- a-SiSbSe (atomic ratio Si:Sb:Se = 18:37:45): an ML model of a learned potential volumetric mass density 4.45 g/cm3
- a-SiAsSbTeS (atomic ratio Si:As:Sb:Te:S = 10:12:9:35:34): an ML model of a learned potential volumetric mass density 4.10 g/cm3
- a-Si–Sc–Y–O–N (27.7 at.% Si, 9.4 at.% Sc, 1.9 at.% Y, 38.4 at.% O and 22.6 at.% N): an ML model of a learned potential volumetric mass density 3.04 g/cm3
- a-GeSiSbTeS (atomic ratio Ge:Si:Sb:Te:S = 7:21:9:34:29): an ML model of a learned potential volumetric mass density 3.63 g/cm3